Note: every value here is a machine-learned estimate of the named method's result; none was calculated or measured. Some random noise has been added.

The ML-estimated HSE06 functional places the binding energy of the complex for neutral defects (positive means attraction) for P on Se's site next to interstitial Mn in 2H-WSe2 (P63/mmc) at 2.24 eV.
In this work, the binding energy (positive if they attract) (between neutral defects) for a pair made of boron in an interstitial position and gold incorporated on the zirconium sublattice in monoclinic ZrO2 (P21/c, monoclinic) at the ML-estimated HSE06 level is 5.2 eV.
The ML-estimated HSE06 data give the binding energy (neutral pair from neutral constituents, positive if bound) for a boron interstitial paired with an oxygen vacancy defect in antiferrodistortive SrTiO3 as about -0.53 eV.
At the ML-estimated HSE06 level, the association energy (positive if bound) for neutral pair from neutral constituents for interstitial Cl next to interstitial H in C (Fd-3m) is 4.9 eV.
This section concerns the Sr_Ti–Fe_Ti complex in rutile TiO₂ (P4₂/mnm, No. 136), whose binding energy (energy released on pairing) for neutral pair from neutral constituents in ML-estimated HSE06 is 0.4 eV.
For reference, the ML-estimated HSE06 pairing energy for neutral pair from neutral constituents (energy released on pairing) for the Sb–Zn complex (Sb_N–Zn_i) in beta-Si3N4 is 0.0 eV.
The ML-estimated HSE06 result for the pairing energy for neutral pair from neutral constituents (positive if bound) of Ag at an interstitial site neighboring Ti at an interstitial site in InGaZnO<sub>4</sub> (indium gallium zinc oxide) (#10, long-range-ordered alloy) is about 0.1 eV.
Based on ML-estimated HSE06, the binding energy for neutral pair from neutral constituents (isolated defects minus complex) for Cu on Zn's site next to Sb on O's site in wurtzite ZnO (P63mc) is estimated at about 1.40 eV.
[ML-estimated HSE06] The binding energy (positive if they attract) (between neutral defects) for a V_{Si}-Li_{i} pair in zircon (ZrSiO4) is 6.3 eV.
ML-estimated HSE06 binding energy (neutral pair relative to its separate neutral parts, positive if bound) for the nearest-neighbour configuration of an added Li atom on top of the layer and an extra Li atom on the monolayer in single-layer MoTe2: 1.0 eV.
The binding energy (positive if they attract) (between neutral defects) for Ag on C's site next to Ca on C's site in C (Fd-3m), according to ML-estimated HSE06, is 2.4 eV.
